Approximate values from a learned model for real and hypothetical materials (not calculations).

crystal	symmetry	case	functional	remark	result
Tb3ThTi4B16	Pbam, #55	-	ML-r2SCAN	-	bulk modulus B0 201 GPa
Mg6SeS5	C2/m, #12	F on the Se site (F_Se)	ML-DD-RSH-CAM	further charges may be stable	(0/-) charge transition level above the VBM 3.9 eV
ordered Mg0.25Zn0.75S	Cm, #8	-	ML-B3LYP	-	static relative permittivity 8
LaFe8Ge8Pt14	R3, #146	-	ML-r2SCAN	-	ΔHf -0.4 eV atom⁻¹
AmOI	P4/nmm, #129	-	ML-PBEsol+U	without LO-TO splitting	highest optical phonon frequency at Γ 431 1/cm
Si0.5Ge0.4375Sn0.0625/silicon interface, coherently strained to (001)-oriented Ge	-	-	ML-HSE06 with spin–orbit coupling	this method failed a lab check	band offset VBM(first layer) − VBM(second layer) 0.2 eV
NaBa3NpO6	R-3c, #167	(10-11) surface, from the bulk band edges	ML-HSE06	-	ionization energy 3.5 eV
Hf3GeO8	I-42m, #121	Ta on the Hf site (Ta_Hf)	ML-HSE06	further charges may be stable	(0/-) charge transition level above the VBM 5.2 eV
NaTaSe2	P63/mmc, #194	-	ML-HSE06	-	predicted E_gap 1.0 eV
monolayer GaSe on Sb(01-12)	-	-	ML-r2SCAN+rVV10	-	work per unit area to rigidly separate the interface 0.3 J/m^2
CdS0.25Se0.4375Te0.3125/InGaSb (In fraction 0.25) interface, coherently strained to (110)-oriented GaSb	-	-	ML-HSE06 with spin–orbit coupling	this method failed a lab check	band offset VBM(first layer) − VBM(second layer) -1.2 eV
ordered Ba0.5Sr0.5Mg2NiH8	Cc, #9	-	ML-HSE06	-	predicted E_gap 2.5 eV
RbFeSe2	C2/c	(100) surface	ML-RPBE	-	DFT-RPBE OH adsorption energy 1.2 eV
titanium nitride (110)/gallium(II) sulfide monolayer	-	-	ML-r2SCAN+rVV10 with HSE06 band edges	this method failed a lab check	n-SBH 0.9 eV
LiSrYS3	C2/m, #12	temperature: 300	ML-r2SCAN+rVV10	-	isotopically pure average lattice thermal conductivity at room temperature (r2SCAN, BTE) 3 W/mK
Y4V4Zn3Pd4Au	Fm-3, #202	-	ML-r2SCAN	-	shear modulus μ 41 GPa
Sc4TiV2Fe4	P4/mmm, #123	(001) surface	ML-r2SCAN	-	work function Φ 3.0 eV
RaSn10Ru3Au2S16	I222, #23	-	ML-r2SCAN	-	r2SCAN high-frequency relative permittivity 11
Ca2La3YTe8	C2/c, #15	-	ML-r2SCAN+rVV10	-	isotopically pure average lattice thermal conductivity at room temperature (r2SCAN, BTE) 1.9 W/mK
Sr3P2O8(01-12) covered by sodium chloride (100)	-	-	ML-r2SCAN+rVV10 with HSE06 band edges	-	band offset VBM(film) − VBM(substrate) -0.1 eV
PbNi37O38	R-3, #148	(3-2-12) surface	ML-r2SCAN+U	-	ionization energy 4.8 eV
Mg4N3Te	R-3m	(01-18) surface	ML-r2SCAN	-	surface energy σ 0.6 J/m^2
CoTeF6	R-3, #148	-	ML-r2SCAN	-	ΔHf -2.1 eV atom⁻¹
zinc selenide (110)/WNi4 interface	-	-	ML-r2SCAN with HSE06 band edges	this method failed a lab check	n-SBH 0.9 eV
Cu2Sb on ZnTe(001)	-	-	ML-r2SCAN with HSE06 band edges	this method failed a lab check	n-SBH 1.3 eV
YAlSeO2	Pc, #7	O vacancy defect (Vac_O), in the growth limit that most favours this defect	ML-r2SCAN with HSE06 band edges	further charges may be stable	defect formation energy E^f for a mid-gap Fermi level 1.0 eV
Ag4Cd3Zn	P4/mmm	Ag and Cd on each other's sites, charge: 0	ML-r2SCAN	-	E_f (close antisite pair) 0.0 eV
C30H18N4O6	P1, #1	-	ML-HSE06	-	predicted E_gap 2.4 eV
HgZn2O3	P21, #4	O vacancy defect (Vac_O), in the growth limit that most favours this defect	ML-r2SCAN with HSE06 band edges	further charges may be stable	defect formation energy E^f for a mid-gap Fermi level 0.7 eV
Cs2HgO2(001) covered by silicon(100), lattice match 2	-	-	ML-r2SCAN+rVV10 with HSE06 band edges	-	band offset VBM(film) − VBM(substrate) 0.3 eV
melt-quenched amorphous 63.6Bi2O3-23.4La2O3-13.1SnO2 (mol%)	-	-	ML-r2SCAN+rVV10	a learned potential made the glass	density 7.5 g cm⁻³
SrZr0.25Sn0.75O3/yttrium indium oxide interface, coherently strained to (001)-oriented LaScO3	-	-	an ML model of a dielectric-dependent hybrid with spin–orbit coupling	this method failed a lab check	band offset VBM(first layer) − VBM(second layer) -0.8 eV